formula & space group & theory & remark & result \\
\hline
Cd(0001)/M′-fergusonite-type YTaO$_4$(010) stack & - & ML-r2SCAN+rVV10 with HSE06 band edges & - & n-type Schottky barrier 0.96 eV \\
Ca$_2$ReSc$_3$(21-30) surface & #194 & ML-r2SCAN & - & E$_{vac}$ − E$_F$ 2.77 eV \\
non-crystalline Ni$_{65}$Zr$_{35}$ & - & ML-r2SCAN & a learned potential made the glass; the modulus is about 15% above a fully relaxed glass's & tensile modulus 105 GPa \\
Rb2AuBi & Cmcm & ML-r2SCAN & - & electronic contribution to the dielectric constant 7.31 \\